Formula	Space group	System	Functional	Remark	Result
Pt3Mg2O8	R-3m	-	ML-DFT (r2SCAN)	-	ΔEf -1.29 eV/atom
AlMgZnLiS4	Pc	-	ML-DFT (r2SCAN)	-	electronic contribution to the dielectric constant from r2SCAN 4.24
NiLa4Si3 (0 2 1) surface	Pmm2	-	ML-DFT (r2SCAN)	-	r²SCAN adsorption energy of H -0.95 eV
VS2–monolayer MoTe2 interface	-	-	ML-r2SCAN+rVV10	-	rigid work of separation 0.35 J m⁻²
ZnTe0.8125S0.1875/MgTe heterostructure (substrate: InP(001))	-	-	ML-HSE06 + SOC	this method failed a lab check	conduction band lineup (MgTe measured from ZnS0.1875Te0.8125) 0.22 eV
AlZr3O	Cmcm	V_O migration, path: the easiest	ML-r2SCAN+rVV10 on a learned potential's paths	-	Em 2.22 eV
PdCeZr2 (1 0 -1) surface	P21/m	-	ML-DFT (r2SCAN)	-	electron work function 3.10 eV
BiCu2TlY2Sr2O10	P4/mmm	-	ML-DFT (r2SCAN)	-	estimated band gap Eg 0.03 eV
NiCu5Ga2	Pbam	(101) surface	ML-DFT (r2SCAN)	-	electron work function 4.57 eV
Hf2GaBr5 (1 0 1) surface	I4/mcm	-	ML-r2SCAN+rVV10	-	surface energy 0.15 J m⁻²
C10H7O5W	P-1	-	ML-r2SCAN+rVV10	-	hole mass 12.4 mₑ
UTlF6	C2/m	Co-for-U substitution, Δμ at the growth limit of lowest defect ΔHf	ML-r2SCAN with HSE06 band edges	further charges may be stable	ΔHf (EF = E_VBM + Eg/2) 1.91 eV